In0.1875Al0.8125As0.375P0.625/Zn0.25Cd0.125Mg0.625S0.875Te0.125 interface on Ge(110) by ML-HSE06+SOC (remark: this method failed a lab check) -> electron barrier from the first layer into the second 0.0 eV
GaAs0.25Sb0.75/In0.625Al0.375As0.8125Sb0.1875 interface on In0.875Al0.125As(001) by ML-HSE06+SOC (remark: this method failed a lab check) -> electron barrier from the first layer into the second -0.2 eV
Hg0.125Zn0.375Cd0.5S0.4375Se0.5625/In0.75Ga0.25P on InP(001) by ML-HSE06+SOC (remark: this method failed a lab check) -> electron barrier from the first layer into the second 0.3 eV
Al0.1875Ga0.8125P0.6875Sb0.3125/Hg0.1875Zn0.1875Mg0.625S interface on Ge(110) by ML-HSE06+SOC (remark: this method failed a lab check) -> electron barrier from the first layer into the second -0.4 eV
In0.25Ga0.75As0.0625Sb0.9375/InAs on GaSb(001) by ML-HSE06+SOC (remark: this method failed a lab check) -> electron barrier from the first layer into the second -0.7 eV
In0.3125Al0.6875As0.3125P0.6875/Cd0.125Mg0.875S interface on GaAs(001) by ML-HSE06+SOC (remark: this method failed a lab check) -> electron barrier from the first layer into the second 0.1 eV
In0.375Al0.625As0.6875Sb0.3125/In0.375Al0.5625Ga0.0625As interface on GaAs(001) by ML-HSE06+SOC (remark: this method failed a lab check) -> electron barrier from the first layer into the second 0.0 eV
Si0.875Ge0.125/Si0.25Ge0.75 on Ge(001) by ML-HSE06+SOC (remark: this method failed a lab check) -> electron barrier from the first layer into the second 0.6 eV
In0.25Al0.75As/In0.75Al0.25P interface on ZnSe(001) by ML-HSE06+SOC (remark: this method failed a lab check) -> electron barrier from the first layer into the second 0.0 eV
GaAs/Al0.8125Ga0.1875As0.5625P0.4375 on GaAs(001) by ML-HSE06+SOC (remark: this method failed a lab check) -> electron barrier from the first layer into the second 0.0 eV
Al0.125Ga0.875N/In0.0625Al0.9375N on Al0.1875Ga0.8125N(0001) by ML-HSE06+SOC (remark: this method failed a lab check) -> electron barrier from the first layer into the second 0.8 eV
CdSe/In0.375Al0.625P0.25Sb0.75 on InAs(001) by ML-HSE06+SOC (remark: this method failed a lab check) -> electron barrier from the first layer into the second 1.1 eV